Output of a DFT surrogate for possibly hypothetical materials (not simulated directly)

* amorphous Al69Y18Ti13 oxide: ML-r2SCAN with HSE06's shift (remark: a learned potential made the glass; this method failed a lab check) predicted Tauc-plot optical bandgap 4.5 eV
* monoclinic Cs7H9Rh2Pb6 in No. 6: ML-HSE06 predicted electronic band gap 0.8 eV
* film of Ir(111) on V-terminated V2AlC(0001): ML-r2SCAN+rVV10 (remark: this method failed a lab check) ideal work of separation 6.5 J m-2
* monoclinic SrSb2O6 in No. 12: ML-HSE06 static εr 9
* rhombohedral Sr3MgIrO6 in No. 167, (Mg_Sr + Sr_Mg) defect complex, charge: 0: ML-r2SCAN antisite pair formation energy (nearby sites) 2.2 eV
* Ca2TiO3F2 in P4/nmm: ML-r2SCAN electron band mass 1.2 m_0
* Zr3Os3BeCo2 in P-62m, (10-11) surface: ML-r2SCAN work function Φ 3.9 eV
* monoclinic In2Se3 in No. 9, point defect Mg_{In}: ML-r2SCAN+rVV10 with HSE06 band edges (remark: further charges may be stable) trap level Et − Ev (0/−1) 0.3 eV
* orthorhombic HfNi4Pt in No. 65: ML-r2SCAN bulk modulus B0 215 GPa
* rhombohedral YBiTe3 in No. 160: ML-r2SCAN+rVV10 bulk modulus B0 31 GPa
* BN in F-43m, C on N's site: ML-PBE0 (remark: further charges may be stable) trap level Et − Ev (0/−1) 1.2 eV
* trigonal GaAl3B5 in No. 164: ML-r2SCAN shear modulus μ 69 GPa
* tetragonal Ca4ZnO5 in No. 79: ML-r2SCAN hole effective mass mp* 3.0 m_0
* PdSe2 monolayer on a Ca2N electrode: ML-r2SCAN+rVV10 with HSE06 band edges (remark: this method failed a lab check) barrier height ΦBn 0.9 eV
* orthorhombic Ta2W2O11 in No. 44: ML-r2SCAN bulk modulus B0 129 GPa
* Pnma Ni2Ge(100) on P63/mmc LaSeF(10-10): ML-r2SCAN+rVV10 (remark: this method failed a lab check) ideal work of separation 1.0 J m-2
* KCl(110) deposited on BeTe(110): ML-r2SCAN+rVV10 (remark: this method failed a lab check) ideal work of separation 0.4 J m-2
* orthorhombic PrYRe4P4 in No. 38: ML-r2SCAN shear modulus μ 88 GPa
* rhombohedral La2Er3Ru2 in No. 146: ML-r2SCAN (remark: 4f levels left out) predicted electronic band gap 0.0 eV
* Sr12VCoPd2Pt2 in Pbam, (021) surface: an ML model of the study of adsorption in HSE06 (starting from r2SCAN's structures) Ead of H using HSE06 -0.7 eV
* orthorhombic Y2Rh3AuHg2(100) in No. 47: ML-r2SCAN+rVV10 work function Φ 4.2 eV
* rhombohedral Ca6Ga8Co7Pt11 in No. 166, (Ga_Pt + Pt_Ga) defect complex, charge: 0: ML-r2SCAN antisite pair formation energy (nearby sites) 0.6 eV
* hexagonal BeNiAl4O8 in No. 186: ML-r2SCAN bulk modulus B0 229 GPa
* a-Si19.6Al16.8Y3.6O40.2N19.8: ML-r2SCAN (remark: a learned potential made the glass) ΔEf -2.4 eV atom⁻¹